Learned estimates of DFT results for possibly hypothetical materials.

compound  symmetry  system  theory  remark  result
amorphous As26S22Ge11Te31Se10  -  -  ML-HSE06  a learned potential made the glass  predicted energy gap excluding band tails 1.81 eV
GaRh₄Mg₄Sc (0001) surface  R3̄m  -  ML-PBEsol  -  vacuum work function 3.83 eV
GdIn31O48  P2  -  ML-r2SCAN  -  static dielectric constant ε0 12.4
Sc₂S₃(001) [Fddd]/MnTe(101̄0) [P6₃/mmc] heterostructure  -  -  ML-r2SCAN+rVV10 with HSE06 band edges  -  band offset VBM(film) − VBM(substrate) -0.91 eV
junction between Si and Al₀.₄₃₇₅Ga₀.₅₆₂₅As on GaAs(001)  -  -  ML-HSE06 + SOC  this method failed a lab check  band offset VBM(first layer) − VBM(second layer) 0.13 eV
Mn₂Ba₃SeO₉ (011̄8) surface  R3̄m  -  ML-r2SCAN  -  surface energy γ 0.67 J m-2
Y₄TeS₃  P6₃/mmc  pair of Te_Y and Y_Te antisite defects, charge: 0  ML-r2SCAN  -  E_f (close antisite pair) 6.56 eV
Y₃As₂ (211) surface  P4/mbm  -  an ML model of the study of adsorption in HSE06 (starting from r2SCAN's structures)  -  HSE06 adsorption energy of N -2.79 eV
PdAlRb₂F₉  P2₁/c  -  ML-r2SCAN  -  hole effective mass mh* 19.2 mₑ
GaAl4As5  I-4  temperature: 300  ML-r2SCAN  -  direction-averaged phonon thermal conductivity of the isotopically pure crystal at room temperature from the Boltzmann transport equation with r2SCAN 48 W/m·K
SrP2Se6  P1  -  ML-r2SCAN  -  electron band mass 1.08 mₑ
film of crystalline HfWC₂ on HfO₂, with 2 interfacial O atoms per nm²  -  -  ML-r2SCAN  a learned potential made the glass; this method failed a lab check  effective metal work function 4.67 eV